Surrogate-model predictions

With surrogate HSE06, we obtain for Te substituting for O paired with a single F interstitial at nearest-neighbour distance in Hf0.5Zr0.5O2 in hafnia's polar orthorhombic form, with Hf and Zr in alternate (001) planes (remark: shallow levels aren't counted) a E(+3/+1) − E_VBM of 1.53 eV.

With estimated HSE06, we obtain for the Na_Si substitutional defect directly beside an interstitial K atom in quartz (SiO2) [P3221] (remark: shallow levels aren't counted) a thermodynamic charge transition level (-1/-2) from the valence band of 3.81 eV.

Calculations on a nearest-neighbor pair of an O_i interstitial and P replacing a Hf atom in polar orthorhombic HfO2 [Pca21] with surrogate HSE06 (remark: shallow levels aren't counted) yield a ε(+2/+1) referenced to the valence band edge of 0.86 eV.

With ML-predicted HSE06, we obtain for Mn on In's site next to a vacancy of In in zinc-blende InP [F-43m] (remark: shallow levels aren't counted) a (0/-1) level measured from the valence band maximum of 0.42 eV.

Calculations on Al on Si's site next to Zn on Si's site in 3C-SiC with surrogate HSE06 (remark: shallow levels aren't counted) yield a transition level above valence band (-2/-3) of 1.74 eV.

With ML-estimated HSE06, we obtain for F at an O site paired with Mo replacing a Ti atom in rutile TiO2 [P42/mnm] (remark: shallow levels aren't counted) a +3/+2 thermodynamic level (from VBM) of 2.29 eV.

Calculations on substitutional Mg on the Be sublattice beside a Lu atom occupying a Be site in wurtzite BeO [P63mc] with surrogate HSE06 (remark: shallow levels aren't counted) yield a +2/+1 thermodynamic level (from VBM) of 0.19 eV.

Calculations on the Co_i-N_i complex in wurtzite GaN [P63mc] with ML-predicted HSE06 (remark: shallow levels aren't counted) yield a (+3/+2) level measured from the valence band maximum of 0.6 eV.

Calculations on K on Mo's site next to P on S's site in molybdenite (MoS2) [P63/mmc] with estimated HSE06 (remark: shallow levels aren't counted) yield a transition level above valence band (-1/-2) of 0.83 eV.

With ML-HSE06, we obtain for W on the Al site beside substitutional S on the N sublattice in 2H-AlN (remark: shallow levels aren't counted) a thermodynamic charge transition level (+3/+2) from the valence band of 1.64 eV.

Calculations on Si at an O site paired with an Y_Zr substitution in monoclinic ZrO2 with ML-predicted HSE06 (remark: shallow levels aren't counted) yield an energy of the +3/+1 transition above the valence band top of 3.03 eV.

Calculations on the Mo-on-Ga substitution directly beside W at a site normally held by Ga in cubic GaAs with ML-estimated HSE06 (remark: shallow levels aren't counted) yield a +2/+1 thermodynamic level (from VBM) of 0.5 eV.

With ML-predicted HSE06, we obtain for Ge on Zn's site next to Nb on Zn's site in InGaZnO4 [P2/m] (an ordered alloy) (remark: shallow levels aren't counted) a transition level above valence band (+4/+3) of 2.03 eV.

Calculations on a Nb_Si substitution next to a beryllium interstitial in β-Si3N4 with surrogate HSE06 (remark: shallow levels aren't counted) yield a 0/-1 charge-state transition energy above the VBM of 4.03 eV.

Calculations on the V_W-S_i complex in 2H-WS2 [P63/mmc] with ML-estimated HSE06 (remark: shallow levels aren't counted) yield a 0/-1 level, VBM-referenced of 0.44 eV.

Calculations on Na substituting for Si paired with substitutional Ti on the Hf sublattice in hafnon, HfSiO4 with ML-estimated HSE06 (remark: shallow levels aren't counted) yield a -2/-3 ionization level above the VBM of 2.62 eV.

Calculations on Ge substituting for Al paired with an extra, interstitial C atom in theta-Al2O3 with surrogate HSE06 (remark: shallow levels aren't counted) yield a E(+1/0) − E_VBM of 3.93 eV.

With estimated HSE06, we obtain for the Cd_Sn-N_i complex in alpha-SnO (remark: shallow levels aren't counted) a thermodynamic +1/-1 level above the valence band of 0.18 eV.

With ML-HSE06, we obtain for K on Ga's site next to interstitial H in zinc-blende GaP (remark: shallow levels aren't counted) a +1/0 charge-state transition energy above the VBM of 0.3 eV.

Calculations on Fe in place of one Ga atom beside an Al atom occupying a Ga site in β-Ga2O3 [C2/m] with ML-estimated HSE06 (remark: shallow levels aren't counted) yield a thermodynamic charge transition level (0/-1) from the valence band of 3.78 eV.

Calculations on the nearest-neighbour pair of Be substituting for Cu and the Cd-on-Cu substitution in cuprite Cu2O with surrogate HSE06 (remark: shallow levels aren't counted) yield a +1/0 level relative to the VBM of 1.25 eV.

With surrogate HSE06, we obtain for Sc substituting for Si paired with a single Li atom replacing Si at nearest-neighbour distance in Si2N2O [Cmc21] (remark: shallow levels aren't counted) a location of ε(+1/0) above the valence band edge of 0.66 eV.